# Values estimated by a neural network for materials that may not exist

When the P$\bar{4}$m2 CdZnTe$_{2}$(100) [zincblende (110)]/P6$_{3}$/m LaBr$_{3}$(10$\bar{1}$0) interface is calculated with ML-r2SCAN+rVV10 (remark: this method failed a lab check), the work of separation is 0.19 J/m².
When the P$\bar{3}$1c Ti$_{6}$O(0001)/P$\bar{4}$2$_{1}$m AgYTe$_{2}$(101) interface is calculated with ML-r2SCAN+rVV10 (remark: this method failed a lab check), the work of separation is 2.26 J/m².